crystal & space group & case & method & remark & acceptor ionization energy (0/−) [eV] \\
\hline
PtSnSe & No. 29 & carbon substitutional on selenium & ML-r²SCAN with HSE06 band edges & further charges may be stable & 0.58 \\
Ga4SnSb2Te & I-42m & Sb on Te's site & ML-r²SCAN+rVV10 with HSE06 band edges & further charges may be stable & 0.00 \\
Sr3Ga2P4 & C2/c & Mg on Ga's site & ML-r²SCAN with HSE06 band edges & further charges may be stable & 0.03 \\
Li$_8$Al$_2$S$_7$ & No. 2 & aluminum vacancy & ML-r²SCAN with HSE06 band edges & further charges may be stable & 1.66 \\